Estimates, from a fitted model

For each compound: ML-estimated maximum zone-centre phonon frequency [cm⁻¹]; ML-estimated bulk modulus B [GPa]; ML-estimated formation enthalpy [eV/atom]; ML-estimated Debye temperature [K]; ML-estimated room-temperature thermal conductivity [W/(m K)]
K2LiInCl6: 326 21.4 -1.92 230 0.91
MnTe2Cl: 228 25.3 -0.62 170 1.35
La2MgSnS6: 369 71 -1.74 300 1.17
ScBr3: 283 15.5 -1.99 170 1.70
K2CdBr4: 184 14.7 -1.66 140 0.76
Rb3Ge3C3S3N7: 1909 17.1 -0.33 200 1.53
IrPO4: 1096 107 -1.67 420 14.5
La2Zn2TeIrO10: 749 132 -2.20 370 2.26
K2SrF6: 431 29.4 -2.83 250 1.72
KNaPdF6 (Pbcn): 614 26.2 -2.27 260 1.44
TbNbFeO: 484 141 -1.48 330 6.3
Mn0.15Mg0.85SO4: 1267 65 -2.18 550 3.20
Be2(BO3)(OCl)·Cl2O: 1458 26.2 -1.60 340 4.05
KCl0.05I0.95: 115 12.5 -1.73 130 1.96
SnBe2S4: 571 57 -0.87 370 3.66
Ba2Bi5ClO9: 636 38.3 -1.74 200 1.04